# Estimates from a network trained on simulations for known or invented materials (not calculations)

When amorphous Al49Sr41La10 oxide is calculated with ML-r²SCAN with HSE06's shift (remark: a learned potential made the glass; this method failed a lab check), the estimated Tauc bandgap Eg is 5.2 eV.
We ran ML-r2SCAN meta-GGA on Ni3Pd2Si5 in P2_1/c, No. 14 and found that its compression modulus is 175 GPa.